Estimates for ideal, clean interfaces

F-43m CdS(100) on P212121 BaGeO3(001) by ML-estimated r2SCAN+rVV10 -> work of interfacial separation 0.75 J/m2
Rb2S(110)/BiTaO4(010) interface by ML-estimated r2SCAN+rVV10 -> work of interfacial separation 0.92 J/m2
LaPd3(110)/AlInAs2(001) [zincblende (100)] interface by ML-estimated r2SCAN+rVV10 (remark: this method failed a lab check: work of separation) -> work of interfacial separation 2.08 J/m2
I41md NbAs(103) on P42/mnm MgTa2O6(100) by ML-estimated r2SCAN+rVV10 (remark: this method failed a lab check: work of separation) -> work of interfacial separation 0.51 J/m2
ThGe(100)/ZrTe(10-10) interface by ML-estimated r2SCAN+rVV10 -> work of interfacial separation 0.84 J/m2
Pbcn W2C(010) on R-3m LiRhO2(0001) by ML-estimated r2SCAN+rVV10 (remark: this method failed a lab check: work of separation) -> work of interfacial separation 1.62 J/m2
NiSi(001)/BeTe(110) interface by ML-estimated r2SCAN+rVV10 (remark: this method failed a lab check: work of separation) -> work of interfacial separation 0.97 J/m2
GdTaO4(001)/BeTe(110) interface by ML-estimated r2SCAN+rVV10 -> work of interfacial separation 1.06 J/m2
Cmcm NbB(010) on Fm-3m HfC(100) by ML-estimated r2SCAN+rVV10 -> work of interfacial separation 5.57 J/m2
Zr5Ge3(10-10)/TlBr(110) interface by ML-estimated r2SCAN+rVV10 (remark: this method failed a lab check: work of separation) -> work of interfacial separation 1.64 J/m2
Ti3AlC2(0001)/Ti(10-11) interface by ML-estimated r2SCAN+rVV10 -> work of interfacial separation 4.23 J/m2
HfMo2(111)/Mg(10-10) interface by ML-estimated r2SCAN+rVV10 -> work of interfacial separation 3.43 J/m2
CoCr2O4(111)/CdP2(110) interface by ML-estimated r2SCAN+rVV10 -> work of interfacial separation 0.99 J/m2
CuSe2(010)/TaS2(0001) interface by ML-estimated r2SCAN+rVV10 -> work of interfacial separation 0.33 J/m2
body-centered cubic W(110)/RbSmO2(10-14) interface by ML-estimated r2SCAN+rVV10 (remark: this method failed a lab check: work of separation) -> work of interfacial separation 1.2 J/m2
AlGaN2(010) [wurtzite (10-10)]/RbLuS2(10-11) interface by ML-estimated r2SCAN+rVV10 -> work of interfacial separation 0.51 J/m2
W(110) on ZnTiO3(10−14) (ilmenite structure) by ML-estimated r2SCAN+rVV10 (remark: this method failed a lab check: a work of adhesion's change between two substrates) -> work of separation (WoS) 2.11 J/m2
Fm-3m Pt(110) on P4/mmm CoPt(001) by ML-estimated r2SCAN+rVV10 -> work of interfacial separation 4.96 J/m2
InGaN2(010) [wurtzite (10-10)]/BiO2(100) interface by ML-estimated r2SCAN+rVV10 -> work of interfacial separation 1.18 J/m2
PrHg(110)/NbSi2(0001) interface by ML-estimated r2SCAN+rVV10 -> work of interfacial separation 2.38 J/m2
Pm-3m PaIr3(100) on Fm-3m Pd(111) by ML-estimated r2SCAN+rVV10 -> work of interfacial separation 4.52 J/m2
AgGaTe2(101)/GeSb2Te4(0001) interface by ML-estimated r2SCAN+rVV10 -> work of interfacial separation 0.21 J/m2
PtSi(100)/Pt3Ge2(001) interface by ML-estimated r2SCAN+rVV10 -> work of interfacial separation 2.11 J/m2
Ru2B3(10-10)/YNiSb(110) interface by ML-estimated r2SCAN+rVV10 (remark: this method failed a lab check: work of separation) -> work of interfacial separation 2.8 J/m2